Output of a DFT surrogate (not first-principles results):

At the ML-HSE06 + spin-orbit coupling level, GaAs/In0.5Al0.5As on Hg0.6875Zn0.3125S(001) (remark: this method failed a lab check) shows a hole barrier from the first layer into the second of 0.29 eV.

At the ML-HSE06 + spin-orbit coupling level, In0.25Ga0.75As0.625P0.375/Al0.5Ga0.5As0.0625P0.9375 on AlAs0.8125P0.1875(001) (remark: this method failed a lab check) shows a hole barrier from the first layer into the second of 0.50 eV.

According to ML-HSE06 + spin-orbit coupling, the interface of InGaN (In content 25%) with ZnO, pseudomorphic on AlN(0001) (remark: this method failed a lab check) has a hole barrier from the first layer into the second of 0.21 eV.

At the ML-HSE06 + spin-orbit coupling level, In0.125Ga0.875As0.125Sb0.875/In0.3125Al0.6875As0.5Sb0.5 on InAs(001) (remark: this method failed a lab check) shows a hole barrier from the first layer into the second of 0.52 eV.